Machine-learning estimates, not calculations

Within ML-HSE06, the Sn-on-Ga substitution adjacent to Sb on the Ga sublattice in InGaZnO4 (space group P2/m) (an ordered alloy) is found to have a binding energy (Fermi level at mid-gap) of -0.72 eV.
Boron in place of one silicon atom paired with platinum replacing a germanium atom in zinc-blende SiGe (an ordered alloy) was studied in surrogate HSE06, where its energy released by the reaction B_Si(-1) + Pt_Ge(-1) → B_Si–Pt_Ge(-2) equals -0.27 eV.
Substitutional Bi on the C sublattice diffusing with a C vacancy in the -1 charge state in SiC (space group F-43m) (3C) was studied in ML-estimated r2SCAN, where its rate-limiting migration barrier equals 5.54 eV.
Within estimated HSE06, Cl on O's site next to interstitial K in sinoite (Si2N2O) is found to have a binding energy (positive if they attract) (between neutral defects) of 3.35 eV.
The Mn interstitial with charge 0 in rhombohedral YOF was studied in ML-predicted HSE06, where its migration barrier equals 1.79 eV.
Within ML-predicted HSE06 hybrid DFT, vanadium in an interstitial position complexed with vanadium in an interstitial position in diamond cubic Si is found to have a pairing energy (neutral pair from neutral constituents, positive if bound) of 1.5 eV.
Within ML-HSE06, an interstitial H atom with P occupying one La site as its nearest neighbour in hexagonal La2O3 is found to have a binding energy (positive if they attract) (Fermi level at mid-gap) of 0.58 eV.
Within surrogate HSE06, the 1NN complex of one Mn atom in an interstitial position with Sb substituting for Al in α-Al2O3 (space group R-3c) (remark: shallow levels aren't counted) is found to have a transition level for -2/-3 relative to the VBM of 7.79 eV.